Estimated by a model fitted to DFT

Sr(111)/orthorhombic perovskite-structured CaTiO3(001) / ML-estimated r2SCAN+rVV10 (remark: this method failed a lab check: a work of adhesion's change between two substrates) / work of separation W_sep 1.04 J/m2
Y2BiO2(001) (I4/mmm)/MgAu(111) (Pm-3m) / ML-estimated r2SCAN+rVV10 / work of separation W_sep 2.24 J/m2
TiB2(10-12) (P6/mmm)/SmRh(100) (Pm-3m) / ML-estimated r2SCAN+rVV10 / work of separation W_sep 4.26 J/m2
NbSe2(0001) (P6_3/mmc)/HfW2(111) (Fd-3m) / ML-estimated r2SCAN+rVV10 / work of separation W_sep 2.84 J/m2
La10Si8O3(10-10) (P6/mmm)/Pa(110) (I4/mmm) / ML-estimated r2SCAN+rVV10 / work of separation W_sep 2.48 J/m2
Pm-3m ThTe(111) on F-43m Li2AgSb(110) / ML-estimated r2SCAN+rVV10 (remark: this method failed a lab check: work of separation) / work of separation W_sep 1.37 J/m2
Fm-3m NaF(100) on Fm-3m SrO(100) / ML-estimated r2SCAN+rVV10 / work of separation W_sep 0.38 J/m2
Mo3Ge(100) (Pm-3n)/Li2Se(111) (Fm-3m) / ML-estimated r2SCAN+rVV10 (remark: this method failed a lab check: work of separation) / work of separation W_sep 1.04 J/m2
Ir(001)/antifluorite-structured Li2O(110) / ML-estimated r2SCAN+rVV10 (remark: this method failed a lab check: a work of adhesion's change between two substrates) / work of separation W_sep 1.72 J/m2
LuIr2(100) (Fd-3m)/Ti2O3(01-12) (R-3c) / ML-estimated r2SCAN+rVV10 / work of separation W_sep 2.95 J/m2
NbN(10-11) (P-6m2)/PdCu3(110) (Pm-3m) / ML-estimated r2SCAN+rVV10 / work of separation W_sep 3.75 J/m2
Rh(100) (Fm-3m)/BaWO4(001) (I4_1/a) / ML-estimated r2SCAN+rVV10 (remark: this method failed a lab check: work of separation) / work of separation W_sep 0.97 J/m2
ZrTe(10-10) (P-6m2)/BaCu2S2(001) (Pnma) / ML-estimated r2SCAN+rVV10 (remark: this method failed a lab check: work of separation) / work of separation W_sep 0.6 J/m2
P63/mmc Ti2AlC(0001) on P63/mmc Sc2O2S(0001) / ML-estimated r2SCAN+rVV10 (remark: this method failed a lab check: work of separation) / work of separation W_sep 2.25 J/m2
P-6m2 TaN(10-10) on Cmcm YGe3(010) / ML-estimated r2SCAN+rVV10 / work of separation W_sep 2.56 J/m2
Fm-3m Rh(111) on Pnma CaSc2O4(001) / ML-estimated r2SCAN+rVV10 (remark: this method failed a lab check: work of separation) / work of separation W_sep 1.57 J/m2
Pm-3m HoMg(100) on Im-3m Cr(100) / ML-estimated r2SCAN+rVV10 / work of separation W_sep 2.51 J/m2
HfSi(001) (Pnma)/SrZnO2(101) (Pnma) / ML-estimated r2SCAN+rVV10 (remark: this method failed a lab check: work of separation) / work of separation W_sep 1.57 J/m2
CuSe2(010) (Pnnm)/SnS2(0001) (P-3m1) / ML-estimated r2SCAN+rVV10 (remark: this method failed a lab check: work of separation) / work of separation W_sep 0.25 J/m2
LiI(100) (Fm-3m)/TiO2(100) (P4_2/mnm) / ML-estimated r2SCAN+rVV10 / work of separation W_sep 0.28 J/m2
Pa(110) (I4/mmm)/Pd2Si(0001) (P-62m) / ML-estimated r2SCAN+rVV10 / work of separation W_sep 3.97 J/m2
CoGa(111) (Pm-3m)/LaYO3(100) (Pnma) / ML-estimated r2SCAN+rVV10 (remark: this method failed a lab check: work of separation) / work of separation W_sep 1.87 J/m2
Hf2Ge(112) (I4/mcm)/V5Si3(101) (I4/mcm) / ML-estimated r2SCAN+rVV10 / work of separation W_sep 4.28 J/m2
Sc(0001)/wolframite-structured MgWO4(010) / ML-estimated r2SCAN+rVV10 (remark: this method failed a lab check: a work of adhesion's change between two substrates) / work of separation W_sep 2.79 J/m2